Estimates, from a fitted model

Columns: ML-estimated Debye temperature [K]; ML-estimated highest phonon frequency [cm-1]
BaTi₂(BO₄)₂ | 480 1300
YNi₂B | 390 570
ScMnSi2 | 570 440
La₃Sb₄Pd₄ | 230 180
MnK₂SnO₂S₂ | 240 640
GdAlBi | 210 260
C3Fe2Zr2 | 520 740
L12 Co₃Pt | 360 250